Surrogate-model predictions

Calculations on CaBr$_{2}$(110) on top of InAs(110) with ML-estimated r²SCAN+rVV10 yield a work of separation W$_{sep}$ of 0.34 J/m². With ML-estimated r²SCAN+rVV10, we obtain for Cu(100) on top of Y$_{3}$TaO$_{7}$(110) (remark: this method failed a lab check: work of separation) a work of separation W$_{sep}$ of 1.31 J/m². Calculations on PdCoO$_{2}$(01$\bar{1}$2) on top of TlBr(110) with ML-estimated r²SCAN+rVV10 (remark: this method failed a lab check: work of separation) yield a work of separation W$_{sep}$ of 0.7 J/m². With ML-estimated r²SCAN+rVV10, we obtain for Ba$_{2}$Nb$_{5}$O$_{9}$(001) on top of NaCl(100) (remark: this method failed a lab check: work of separation) a work of separation W$_{sep}$ of 0.53 J/m². Calculations on ZrGeTe$_{4}$(010) on top of HfPdSn(110) with ML-estimated r²SCAN+rVV10 yield a work of separation W$_{sep}$ of 1.19 J/m². Calculations on Pm-3n V3Sb(111) on Pm-3m LaPb3(100) with ML-estimated r²SCAN+rVV10 yield a work of separation W$_{sep}$ of 2.19 J/m². Calculations on Ge(100) on top of NdS$_{2}$(100) with ML-estimated r²SCAN+rVV10 yield a work of separation W$_{sep}$ of 1.08 J/m². Calculations on Yb(100) on top of AlAs(100) with ML-estimated r²SCAN+rVV10 (remark: this method failed a lab check: work of separation) yield a work of separation W$_{sep}$ of 1.79 J/m². Calculations on MnPd(001) on top of Ta$_{2}$C(01$\bar{1}$1) with ML-estimated r²SCAN+rVV10 yield a work of separation W$_{sep}$ of 4.25 J/m². With ML-estimated r²SCAN+rVV10, we obtain for PrMg(100) on top of TiAl$_{3}$(101) a work of separation W$_{sep}$ of 2.57 J/m². Calculations on tetragonal K2PtCl4(001) with a cubic C(100) overlayer with ML-estimated r²SCAN+rVV10 yield a work of separation W$_{sep}$ of 0.29 J/m². With ML-estimated r²SCAN+rVV10, we obtain for ScPtSb(110) on top of GeS(001) a work of separation W$_{sep}$ of 0.94 J/m². Calculations on Cs(100) on top of CaTiO$_{3}$(010) with ML-estimated r²SCAN+rVV10 (remark: this method failed a lab check: work of separation) yield a work of separation W$_{sep}$ of 0.85 J/m². Calculations on BaCu$_{2}$Se$_{2}$(001) on top of PbTi$_{3}$O$_{7}$(001) with ML-estimated r²SCAN+rVV10 yield a work of separation W$_{sep}$ of 0.8 J/m². Calculations on the Al(111)/VN(110) (rock salt type) interface with ML-estimated r²SCAN+rVV10 (remark: this method has passed no lab check, and failed one on pairs that react) yield a work of separation W$_{sep}$ of 2.69 J/m². With ML-estimated r²SCAN+rVV10, we obtain for Pm-3m LiTl(111) on Cmce KO(111) (remark: this method failed a lab check: work of separation) a work of separation W$_{sep}$ of 1.07 J/m². Calculations on WB$_{2}$(0001) on top of ZrSiSe(001) with ML-estimated r²SCAN+rVV10 yield a work of separation W$_{sep}$ of 2.21 J/m². Calculations on AuZn(111) on top of Ni$_{3}$C(01$\bar{1}$2) with ML-estimated r²SCAN+rVV10 yield a work of separation W$_{sep}$ of 3.45 J/m². Calculations on I4/mcm Mo2B(001) on C2/m Gd3BiO3(100) with ML-estimated r²SCAN+rVV10 (remark: this method failed a lab check: work of separation) yield a work of separation W$_{sep}$ of 2.74 J/m². With ML-estimated r²SCAN+rVV10, we obtain for P63/mmc La(0001) on P63/mmc V2AlC(0001) a work of separation W$_{sep}$ of 3.05 J/m². With ML-estimated r²SCAN+rVV10, we obtain for Mo$_{3}$B$_{2}$(201) on top of CoGa(110) a work of separation W$_{sep}$ of 3.79 J/m². Calculations on ScNiSb(110) on top of cubic SrZrO$_{3}$(100) with ML-estimated r²SCAN+rVV10 yield a work of separation W$_{sep}$ of 1.75 J/m². Calculations on BaNbO$_{3}$(110) on top of PbS(100) with ML-estimated r²SCAN+rVV10 (remark: this method failed a lab check: work of separation) yield a work of separation W$_{sep}$ of 0.99 J/m². Calculations on I41md TaAs(101) on P42/nmc HfO2(101) with ML-estimated r²SCAN+rVV10 (remark: this method failed a lab check: work of separation) yield a work of separation W$_{sep}$ of 1.44 J/m².